Machine-learning estimates, not calculations

Crystal  Method  Remark  Result
F-43m GaAs(100) on C2/m Gd3BiO3(100)  surrogate r2SCAN+rVV10  -  work of interfacial separation 1.06 J/m^2
La(001) on top of B-terminated aluminium diboride-type ScB2(0001)  surrogate r2SCAN+rVV10  this method has passed no lab check, and failed one on pairs that react  work of separation (WoS) 4.42 J/m^2
P-3m1 Ta2C(01-11)/Fm-3m Rb2S(110)  surrogate r2SCAN+rVV10  this method failed a lab check: work of separation  work of interfacial separation 1.2 J/m^2
Pnma SrV2O6(100)/Pnma CuSbS2(001)  surrogate r2SCAN+rVV10  -  work of interfacial separation 0.39 J/m^2
Im-3m Li(111)/I4/mmm TiAl3(101)  surrogate r2SCAN+rVV10  -  work of interfacial separation 2.1 J/m^2
P3121 Se(10-10)/I-42d ZnGeAs2(110)  surrogate r2SCAN+rVV10  -  work of interfacial separation 0.32 J/m^2
Fm-3m Al(100)/C2/c Li3TaO4(001)  surrogate r2SCAN+rVV10  this method failed a lab check: work of separation  work of interfacial separation 0.65 J/m^2
I4/mcm Ir3Si(110)/R-3 SbI3(01-12)  surrogate r2SCAN+rVV10  this method failed a lab check: work of separation  work of interfacial separation 2.21 J/m^2
I4/mmm TiAl3(001) on Pbam Bi2Al4O9(010)  surrogate r2SCAN+rVV10  this method failed a lab check: work of separation  work of interfacial separation 1.63 J/m^2
P63/mmc Lu(10-11) on P6422 TaSi2(0001)  surrogate r2SCAN+rVV10  -  work of interfacial separation 3.32 J/m^2
Fm-3m Cu(110)/P4/nmm Ba2OTe(001)  surrogate r2SCAN+rVV10  this method failed a lab check: work of separation  work of interfacial separation 0.82 J/m^2
P-6m2 MoC(11-20) on Pnma Ru4Si3(010)  surrogate r2SCAN+rVV10  -  work of interfacial separation 3.92 J/m^2